Estimates from a network trained on simulations for real and hypothetical materials (not first-principles results)

We ran ML-r2SCAN+U on Cs2CoPd3F12 (C2/m, #12) and found that its effective hole mass is 3.11 m_e.
When CrScOS2 (C2/m) is calculated with ML-DFT (r2SCAN), the effective hole mass is 0.75 m_e.
When Be5TePS2O4 (P1, #1) is calculated with ML-HSE06 with spin-orbit coupling where it matters, averaged at 300 K, over all directions, the HSE06 mean hole effective mass mh* is 1.09 m_e.
When Li2Pb2MgO6 (C2/m, #12) is calculated with ML-DFT (r2SCAN), the effective hole mass is 2.46 m_e.
We ran ML-DFT (r2SCAN) on Cs2K4Mn3H27 (P1, #1) and found that its effective hole mass is 27.8 m_e.
When CuMo(SbO4)(OH) (P-1, #2) is calculated with ML-r2SCAN+U, the effective hole mass is 4.3 m_e.
When MgZnNiTi3O9 (P3) is calculated with ML-r2SCAN+U, the effective hole mass is 7.7 m_e.
When Se16O31 (P1, #1) is calculated with ML-r2SCAN+rVV10, the effective hole mass is 10.6 m_e.
When AgBiF7 (P21/c, #14) is calculated with ML-r2SCAN+rVV10, the effective hole mass is 4.2 m_e.
We ran ML-DFT (r2SCAN) on Sn2InVF8 (P2/m, #10) and found that its effective hole mass is 2.78 m_e.
When Na2KScF6 (R3) is calculated with ML-DFT (r2SCAN), the effective hole mass is 38 m_e.
When LiLa2AgSe4 (Pm, #6) (carriers: holes) is calculated with ML-HSE06 with spin-orbit coupling where it matters, averaged at 300 K, over all directions, the HSE06 mean hole effective mass mh* is 0.72 m_e.